This document contains no calculations or measurements, only machine-learned estimates of what each named method would give. Some random noise has been added.

With exchange and correlation described by ML-estimated r2SCAN+rVV10, the relaxed separation energy per unit area for Rh(001) on polar orthorhombic hafnia-structured ZrO2(100) with a sheet density of 1.1e15 F atoms per cm² between them (remark: this method failed a lab check: a work of adhesion's change between two substrates) is 1.60 J/m².
Entry for a film of Ir(111) on corundum-structured Al2O3(01-12) with a sheet density of 1.3e15 O atoms per cm² at the interface (remark: not checked against measurements): ML-estimated DFT-r2SCAN relaxed work of separation (cost per unit area of detaching the film, with the impurity on the more favourable face) = 0.4 J/m².
For the energy of segregation (dopant at the optimal interface site minus dopant in the semiconductor) of the Au interstitial where Rh meets Si(111) (remark: an idealized interface), ML-estimated DFT-r2SCAN yields about -2.57 eV.
What does ML-estimated DFT-HSE06 give for the neutral-pair binding energy (positive when the pair is more stable than its separate neutral parts) of a defect pair in 1L WS2 with Ca on the W sublattice next to Cl on the S sublattice? about 2.6 eV.
This section concerns Mo on In's site next to interstitial S in zinc-blende InP (F-43m), whose Eb (neutral defects, > 0 is attractive) in ML-estimated DFT-HSE06 is 1.04 eV.
With the ML-estimated DFT-r2SCAN functional, the segregation energy (final minus initial energy as the dopant leaves the semiconductor interior for the best interface site) for one S atom in an interstitial position placed at the Yb (fcc)-on-Si(110) interface (remark: an idealized interface) works out to about -5.18 eV.
The ML-estimated DFT-r2SCAN prediction for the relaxed separation work of the Ga(010)/CoSi(001) junction incorporating 13.6 S atoms per square nanometre (remark: not checked against measurements) is 1.27 J/m².
For the Cu/Si(100) interface with a single Be atom replacing Si (remark: an idealized interface), the interface segregation energy (lowest-energy interface site minus semiconductor bulk site) expected from ML-estimated DFT-r2SCAN is about -1.7 eV.
In the case of Pd(001) deposited over Cl impurities at 5.6e14 cm⁻² on corundum-structured Al2O3(11-20) (remark: not checked against measurements), the work of separation from ML-estimated DFT-r2SCAN is 0.01 J/m².
